Estimates from a network trained on simulations for possibly hypothetical materials (not first-principles results)

1. PuK2I4Br2 (#12): ML-r2SCAN+U+rVV10 mh* 1.6 m_0
2. NaLi2Ga2O3(BO3) (Cmc21): ML-r2SCAN+rVV10 mh* 9 m_0
3. Mn3SnP4O16 (#6): ML-r2SCAN+U mh* 3.0 m_0
4. Lu2O6Se (#121): ML-r2SCAN mh* 3 m_0